{"compound": "amorphous W51Al15Hf14Ge20", "method": "ML-DFT-r2SCAN", "remark": "a learned potential made the glass", "formation energy [eV/atom]": 0.12}
{"compound": "Nd2TiS5", "space_group": "Pnma, orthorhombic", "method": "ML-r2SCANh", "static permittivity": 19.9}
{"compound": "ScVO4", "space_group": "I41/amd", "system": "F on O's site", "method": "ML-DFT-HSE06", "remark": "further charges may be stable", "transition level above valence band (+1/0) [eV]": 2.97}
{"compound": "Zn15Hf16OsO48", "space_group": "R3, rhombohedral", "method": "ML-DFT-r2SCAN", "mean electron mass [m_e]": 0.54}
{"compound": "Pd5Ga", "space_group": "P21/c", "system": "(12-1) surface", "method": "ML-RPBE", "work function [eV]": 4.79}
{"compound": "Zr7RuMn8O32", "space_group": "I-42m", "method": "ML-r2SCAN+U", "shear modulus [GPa]": 101}
{"compound": "C4H8N2O3", "space_group": "P21/c", "system": "neutral N vacancy, N-rich", "method": "ML-r2SCAN+rVV10", "defect formation energy [eV]": 2.66}
{"compound": "Ni4Pt5Zn", "space_group": "P4/mmm", "system": "Ni and Pt on each other's sites, charge: 0", "method": "ML-DFT-r2SCAN", "energy to exchange two nearby atoms [eV]": 0.18}
{"compound": "amorphous Si94N6 oxynitride with 19% N", "method": "ML-r2SCAN with HSE06's shift", "remark": "a learned potential made the glass; this method failed a lab check", "estimated Tauc gap [eV]": 5.75}
{"compound": "LiTaCoIn", "space_group": "F-43m, cubic", "method": "ML-DFT-HSE06", "electronic permittivity": 20.5}
{"compound": "Al3Sc(111) on YF3(010)", "method": "ML-r2SCAN+rVV10", "remark": "this method failed a lab check", "work of separation [J/m²]": 0.41}
{"compound": "Sr5Rh2Mg4", "space_group": "Pbam", "system": "(101) surface", "method": "ML-DFT-r2SCAN", "work function [eV]": 2.62}
{"compound": "amorphous Ni46Co28Fe18B8", "method": "ML-DFT-r2SCAN", "remark": "a learned potential made the glass; the modulus is about 15% above a fully relaxed glass's", "Young's modulus [GPa]": 138}
{"compound": "MoSi2-type TaNi2(001) contact to tetragonal BaAl2Te4(100)", "method": "ML-r2SCAN+rVV10 with HSE06 band edges", "remark": "this method failed a lab check", "electron barrier [eV]": 0.67}
{"compound": "single-layer SnSe2 on a Td-WTe2 electrode", "method": "ML-r2SCAN+rVV10", "unrelaxed work of separation [J/m²]": 0.25}
{"compound": "Ta4Tc2AlBi(0 1 2)", "space_group": "Pmmm, orthorhombic", "method": "ML-DFT-r2SCAN", "surface energy [J/m2]": 1.98}
{"compound": "MgCd", "space_group": "Cmmm", "system": "(112) surface", "method": "ML-DFT-r2SCAN", "work function [eV]": 3.86}
{"compound": "ruthenium metal", "space_group": "Pm-3n, cubic", "system": "dilute Ni impurity", "method": "ML-DFT-r2SCAN", "heat of solution from its element [eV]": 0.35}
{"compound": "cubic CdSe(110) on pyroxene-type BiGaO3(001)", "method": "ML-r2SCAN+rVV10 with HSE06 band edges", "valence offset (film less substrate) [eV]": 1.08}
{"compound": "CuMg2GaS4", "space_group": "I-4, tetragonal", "method": "ML-DFT-r2SCAN", "electronic permittivity by r2SCAN": 5.22}
{"compound": "ordered Ba0.25Ca0.5Sr0.25Ag", "space_group": "R-3m, rhombohedral", "method": "ML-DFT-r2SCAN", "energy of formation [eV/atom]": -0.22}
{"compound": "interface of InGaP (68.75% In) with AlAsP (12.5% P), (001) orientation, at the in-plane lattice constant of Si0.375Ge0.625", "method": "ML-HSE06 + SOC", "remark": "this method failed a lab check", "electron barrier from the first layer into the second [eV]": 0.05}
{"compound": "β-Al1.5Ga0.5O3/β-Al0.75Ga1.25O3 on β-Ga2O3(010)", "method": "an ML model of a dielectric-dependent hybrid + SOC", "remark": "this method failed a lab check", "hole barrier from the first layer into the second [eV]": -0.15}
{"compound": "LaZn2VN4(1 0 0)", "space_group": "I-42m, tetragonal", "system": "from the bulk band edges", "method": "ML-DFT-HSE06", "ionization energy [eV]": 5.19}